Estimates, from a fitted model

Columns: ML-estimated thermal expansion coefficient [10⁻⁶/K]; ML-estimated bulk modulus [gigapascals]; ML-estimated characteristic Debye temperature [K]; ML-estimated energy of formation [eV atom⁻¹]; ML-estimated highest optical mode frequency [cm⁻¹]
C₁₃O₂ | 9 72 678 -0.13 1853
MgGeS₃ | 11 48.0 332 -0.97 433
Ba₃.₉₇Sr₀.₀₃ErB₃O₁₀ | 11 78 338 -3.22 1305
B2Si2O7 | 10 80 703 -2.92 1398
Ti6AlGeC4 | 9 166 731 -0.89 685
YZr₃GaGeO₁₁ | 6.5 204 554 -3.26 815
BaF₆Pd | 19 46.2 261 -2.55 591
CeTm₂FePt₄ | 12 142 198 -1.02 216